Estimates for ideal, clean interfaces

In₂O₃(110)/tetragonal ZrO₂(100); ML-estimated r2SCAN+rVV10; W_sep 2.8 J/m²
NdCd(110)/NdPt₂(100); ML-estimated r2SCAN+rVV10; W_sep 2.7 J/m²
Re(0001) on a Sc-terminated aluminium diboride-structured ScB₂(0001) substrate; ML-estimated r2SCAN+rVV10 (remark: this method has passed no lab check, and failed one on pairs that react); W_sep 4.1 J/m²
Cr(110) on a wolframite-structured ZnWO₄(010) substrate; ML-estimated r2SCAN+rVV10 (remark: this method failed a lab check: a work of adhesion's change between two substrates); W_sep 1.9 J/m²